Machine-learning estimates, not calculations

the HoRh(100)/Co$_2$FeAl(111) interface was studied in surrogate r²SCAN+rVV10, where its separation work equals 4.57 J/m2.
Within surrogate r²SCAN+rVV10, P63/mmc Mg(0001) on Imm2 SrSi6N8(110) (remark: this method failed a lab check: work of separation) is found to have a separation work of 2.2 J/m2.
Within surrogate r²SCAN+rVV10, the SrGa$_4$(103)/TmAu(111) interface is found to have a separation work of 2.09 J/m2.
Within surrogate r²SCAN+rVV10, the Zr$_2$Se(100)/PtTe$_2$(0001) interface is found to have a separation work of 1.13 J/m2.
Within surrogate r²SCAN+rVV10, P6/mmm La10Si8O3(10-10) on Cmc21 Si2N2O(100) (remark: this method failed a lab check: work of separation) is found to have a separation work of 2.93 J/m2.
Im-3m Ir3Ge7(110) on Fm-3m RbBr(110) was studied in surrogate r²SCAN+rVV10 (remark: this method failed a lab check: work of separation), where its separation work equals 0.46 J/m2.
Within surrogate r²SCAN+rVV10, the NbAs$_2$(20$\bar{1}$)/TmAu(110) interface is found to have a separation work of 2.5 J/m2.
Within surrogate r²SCAN+rVV10, the RuAl(110)/PrN(100) interface (remark: this method failed a lab check: work of separation) is found to have a separation work of 2.06 J/m2.
Within surrogate r²SCAN+rVV10, P6/mmm ThIr5(0001) on Fd-3m YRh2(111) is found to have a separation work of 5.86 J/m2.
Fm-3m ZrN(100) on Fm-3m CdF2(111) was studied in surrogate r²SCAN+rVV10 (remark: this method failed a lab check: work of separation), where its separation work equals 1.92 J/m2.
the MgAg(110)/hexagonal NbN(10$\bar{1}$0) interface was studied in surrogate r²SCAN+rVV10, where its separation work equals 1.86 J/m2.
P63/mmc Hf(10-11) on P63/mmc NiSb(10-11) was studied in surrogate r²SCAN+rVV10, where its separation work equals 3.76 J/m2.